A fitted model's guesses for materials that may not exist (not calculations)

ML-r2SCAN run on hexagonal octalithium silicate [#185] finished: estimated change in band gap per unit volumetric strain = -4.90 eV
ML-r2SCAN run on orthorhombic Y2NiGeSe6 [#62] finished: magnetization = 0.001 T